These calculated values have been blurred a little, so none is exact.

With exchange and correlation described by approximate r2SCAN+rVV10, the work of separation without relaxation for monolayer WSi2N4 on Pd(100) is 0.4 J/m².
Here the work of separation without relaxation for 1L ZrS₂ in contact with Ag (111) is given by approximate r2SCAN+rVV10 as about 1.0 J/m².
The predicted ideal work of separation with unrelaxed surfaces for Co₃Fe/Al₂O₃ (remark: a learned potential made the glass), using approximate DFT (r2SCAN), is 1.79 J/m².
The approximate r2SCAN+rVV10 work of separation without relaxation for 1L GeSe in contact with Ti₂CCl₂ is 0.29 J/m².
Q: What is the approximate DFT (r2SCAN) ideal work of separation with unrelaxed surfaces for largely disordered PbZn on amorphous Al2O3 with 4.5 O/nm² between them (remark: a learned potential made the glass)? A: 2.52 J/m².
With approximate DFT (r2SCAN), the ideal work of separation with unrelaxed surfaces for CoW/Al₂O₃ (remark: a learned potential made the glass) is 2.74 J/m².
The table lists the approximate DFT (r2SCAN) ideal work of separation with unrelaxed surfaces for crystalline Ru/Al₂O₃ (remark: a learned potential made the glass) as about 0.78 J/m².
Using approximate r2SCAN+rVV10, we find that the work of separation without relaxation for 1L BiOBr in contact with RuAl (110) is 0.71 J/m².
Estimated work of separation without relaxation for 1L WSSe (S side down) in contact with Td-WTe₂ (approximate r2SCAN+rVV10): 0.3 J/m².
With approximate r2SCAN+rVV10, the work of separation without relaxation for 1L WS₂ in contact with PdBi₂ is 0.55 J/m².
Applied to crystalline Hf₃WC₄/Al₂O₃, with 2 O/nm² at the interface (remark: a learned potential made the glass), approximate DFT (r2SCAN) gives the ideal work of separation with unrelaxed surfaces as 2.90 J/m².
Within the approximate r2SCAN+rVV10 approximation, the work of separation without relaxation for 1L Sb₂Te₃ in contact with Sb (011̄2) takes the value about 0.60 J/m².
